Estimates from a network trained on simulations for real and hypothetical materials (not simulated directly):

ML-r2SCAN+U predicts that Tl2VO3 (Cmc2_1, #36) has a hole mass of 5.2 m_e. ML-r2SCAN+rVV10 predicts that Th2CAs (Fd-3m) has a predicted band gap of 0.00 eV. ML-r2SCAN predicts that Ti4InC2 (Cmcm, #63) has a bulk modulus of 164 GPa. ML-r2SCAN predicts that Ba3P2Sb (P6_3/mmc, #194) has a formation energy of -1.22 eV per atom. ML-r2SCAN+D3 gives glassy GaS (atomic ratio Ga:S = 18:82) (remark: a learned potential made the glass) a formation energy of -0.19 eV/atom. ML-HSE06 predicts that K3Lu2TiZn2WO13 (Cm) has an electronic permittivity of 3.84. ML-r2SCAN with HSE06 band edges predicts that the point defect Al_Ga in Ag3GaAl2S6 (C2, #5) (at the defect's most favorable μ limit) (remark: further charges may be stable) has a formation energy with Fermi level in mid gap of -0.06 eV. ML-r2SCAN+U, with HSE06's ε∞ predicts that YTi4Bi5O16 (C2/c, #15) has a static dielectric constant of 72. ML-DD-RSH-CAM gives the point defect In_Si in In4SiO8 (C2/m, #12) (remark: further charges may be stable) a transition level above valence band (+1/0) of 1.10 eV. ML-r2SCAN+rVV10 gives P6_3/mmc Ti3Al(0001) covered by P6_3/mmc Sr(0001) (remark: this method failed a lab check) a work of separation of 1.83 J/m². ML-HSE06 predicts that C16H24N2NiO14S2 (P-1, #2) has a predicted band gap of 3.81 eV. ML-r2SCAN+rVV10 predicts that Cs6Br2Cl3F (P2_12_12_1, #19) has an electron effective mass of 0.43 electron masses.